These calculated values have been blurred a little, so none is exact.

The E_bind (energy released on pairing) for neutral pair from neutral constituents that approximate HSE06 assigns to a pair made of C incorporated on the N sublattice and Li incorporated on the Ga sublattice in GaN (remark: C_N–Li_Ga can rearrange into a lower defect) is about 0.82 eV.
Estimated conduction-band offset (Si3N4 minus NaTmS2) for P31c Si3N4(10-10) on R-3m NaTmS2(10-14) (remark: 4f levels left out) (approximate r2SCAN+rVV10 with HSE06 band edges): about 1.8 eV.
Within the approximate r2SCAN approximation, the E_mig for 3D diffusion for interstitial H (H(i)) diffusion in W takes the value about 0.06 eV.
Evaluating the valence-band offset (InSe minus GaS) for 1L-GaS/1L-InSe (remark: this method failed a lab check: barrier for holes) with approximate r2SCAN+rVV10 with HSE06 band edges gives 0.55 eV.
For the energy change on moving the impurity from the interior of GaAs to the interior of Al0.5Ga0.5As for substitutional Mn on the Al or Ga site at the Al0.5Ga0.5As/GaAs(001) heterointerface (1.56×10¹⁴ cm⁻²), the approximate r2SCAN value is about 0.1 eV.
